Machine-learning estimates, not calculations

GaP, As hopping between interstitial positions, charge state -1 | ML-r2SCAN | migration barrier 0.85 eV
monoclinic HfO2 in P21/c, Zr on Hf's site next to interstitial K | surrogate HSE06 | binding energy (positive if they attract) (Zr_Hf(0) + K_i(0) → Zr_Hf–K_i(0)) 0.36 eV
Ge, Bi–Se defect pair (Bi_Ge–Se_Ge) | estimated HSE06 | binding energy (positive if they attract) (Bi_Ge(+1) + Se_Ge(+2) + e⁻ → Bi_Ge–Se_Ge(+2)) 0.06 eV
cubic In2O3 in Ia-3, Cr hopping between interstitial positions, bixbyite, charge state +2 | ML-r2SCAN | migration barrier 1.08 eV
GaN, Cu–K defect pair (Cu_i–K_i) | ML-estimated HSE06 | binding energy (positive if they attract) (Cu_i(-1) + K_i(+1) → Cu_i–K_i(0)) 0.91 eV
α-SnO in P4/nmm, Hf–Na defect pair (Hf_Sn–Na_Sn) | estimated HSE06 | binding energy (positive if they attract) (between neutral defects) 0.02 eV
ZnO, Sn–Cr defect pair (Sn_Zn–Cr_i) | ML-estimated HSE06 | binding energy (positive if they attract) (between neutral defects) 0.65 eV
4H-SiC, Ge–Mn defect pair (Ge_Si–Mn_i) | ML-HSE06 | binding energy (positive if they attract) (Fermi level at the valence band's top) -0.1 eV
Si, Se–Mn defect pair (Se_Si–Mn_i) | ML-estimated HSE06 | binding energy (positive if they attract) (Se_Si(0) + Mn_i(+1) → Se_Si–Mn_i(+1)) 1.14 eV
C-type Sc2O3, S–Ti defect pair (S_O–Ti_Sc) | ML-estimated HSE06 (remark: shallow levels aren't counted) | transition level below conduction band (+5/+3) 4.63 eV
hexagonal WS2 in P6_3/mmc, Ga hopping between interstitial positions, bulk 2H, charge state -1 | estimated HSE06 | migration barrier 1.21 eV
monoclinic ZrO2 in P21/c, N on O's site next to Na on Zr's site | ML-estimated HSE06 | binding energy (positive if they attract) (N_O(+2) + Na_Zr(-1) → N_O–Na_Zr(+1)) 3.17 eV
α-quartz SiO2, Y–F defect pair (Y_Si–F_i) | ML-HSE06 | binding energy (positive if they attract) (between neutral defects) 1.78 eV
BN in F-43m, Ga on N's site next to interstitial Co | estimated HSE06 | binding energy (positive if they attract) (Fermi level at the conduction band's bottom) 1.4 eV
monoclinic Al2O3 in C2/m, vacancy-assisted diffusion of substitutional C on O sites, θ-phase, charge state +2 | surrogate r2SCAN | migration barrier 2.81 eV
MgO, Cu–Sn defect pair (Cu_Mg–Sn_Mg) | ML-HSE06 (remark: shallow levels aren't counted) | transition level above valence band (+2/+1) 2.76 eV
AlN, Ge–Na defect pair (Ge_Al–Na_Al) | ML-HSE06 | binding energy (positive if they attract) (Fermi level at mid-gap) 1.15 eV
diamond (C), Co–Ge defect pair (Co_C–Ge_C) | estimated HSE06 (remark: shallow levels aren't counted) | transition level above valence band (+2/+1) 0.38 eV
GaAs, Hf–S defect pair (Hf_Ga–S_As) | ML-HSE06 (remark: shallow levels aren't counted) | transition level below conduction band (+2/0) 0.31 eV
ZnTe, Fe hopping between interstitial positions, charge state +2 | estimated r2SCAN | migration barrier 0.59 eV
monoclinic Ga2O3, Ta–Ga defect pair (Ta_Ga–Ga_i) | estimated HSE06 | binding energy (positive if they attract) (Ta_Ga(+1) + Ga_i(+2) → Ta_Ga–Ga_i(+3)) 0.37 eV
hexagonal La2O3 in P-3m1, C–Fe defect pair (C_O–Fe_La) | ML-estimated HSE06 (remark: shallow levels aren't counted) | transition level above valence band (+3/+1) 3.02 eV
2H-MoS2 in P63/mmc, Re on Mo's site next to Te on S's site | ML-estimated HSE06 | binding energy (positive if they attract) (Re_Mo(+1) + Te_S(0) → Re_Mo–Te_S(+1)) -0.01 eV
zircon-type ZrSiO4, Ge–Se defect pair (Ge_Si–Se_O) | ML-estimated HSE06 | binding energy (positive if they attract) (Ge_Si(0) + Se_O(0) → Ge_Si–Se_O(0)) 0.29 eV